These calculated values have been blurred a little, so none is exact.

Density functional theory with approximate r²SCAN with hybrid band edges puts the CBO (Ga0.9Y0.1O0.91N0.39 minus WSe2) for amorphous Ga0.9Y0.1O0.91N0.39 on monolayer WSe2 (remark: a learned potential made the glass; this method failed its lab check) at -0.42 eV.
Approximate hybrid DFT (HSE06) predicts the shift of the VBO and CBO (In0.25Ga0.75As − GaAs) for substitutional Al on the Ga or In site at the In0.25Ga0.75As/GaAs(001) heterointerface (incorporated dose: 1.56x10^14 at/cm2) to be -0.02 eV.
[approximate r²SCAN+rVV10] The ideal work of separation (W_sep) for a film of Ag (111) on Nb2C (0001) is 3.66 J m-2.
The approximate r²SCAN+rVV10 with HSE06 band edges ΔEc (Al6Ge5 relative to RuP2) for the Al6Ge5 (10-11) (R-3c)/RuP2 (010) (Pnnm) interface is about 0.9 eV.
